Machine-learning estimates for possibly hypothetical materials (not calculations).

BaZn2Sn2 (space group P4/nmm), neutral Sn vacancy, Sn-rich | ML-DFT-r2SCAN | formation energy: 0.9 eV
ordered Hf0.5Ti0.5Mn (space group #115) | ML-DFT-r2SCAN | plasma frequency: 3.8 eV